Estimates, from a fitted model

Table. ML-estimated electron affinity χ [electron volts].
Fe₅CaO₈ = 3.56
HgCuC₄S₄O₄ = 4.13
CuC₀.₉₅₂S₀.₉₈N₀.₉₅₂Br₀.₀₂ (R3m) = 2.31
SnAg₂SrS₄ (P3₁) = 4.23
Na₂GeTe₂ = 3.03
GaC₃S₂NCl₅ = 3.31
AlC₂H₆TeI₀.₁₅Br₂.₈₅ = 3.04
SnMgTe₂H₅Br₃ = 3.31
Yb₂Se₂.₉₅S₀.₀₅ = 3.77
Zn₁.₆Sn₀.₄N₂ = 4.04
Rb2Sr0.04Ba0.96Pt2C8N8 = 2.27
H₄IS₂C₂N₃ = 3.04
Rb₆SiNi₉S₁₄ = 2.44
ReRb₄F₈ = 1.87
Ti1.007S1.98Se0.02 = 5.77
CH₆NGeBr₃ = 3.25
SnS₀.₄Te₁.₆ = 4.75
Te₀.₉Se₀.₁ (P3₁21) = 4.67
Cs₀.₁Rb₀.₉F = -0.64
Ca₂.₉₂Gd₁.₀₈Bi₃ (I4̄3d) = 3.19
Cs2AgAs = 1.30
HgB₃Cl₁₀ = 3.55
Ag₂RbAs = 2.39
SrH₅N₂SnI₃ = 2.83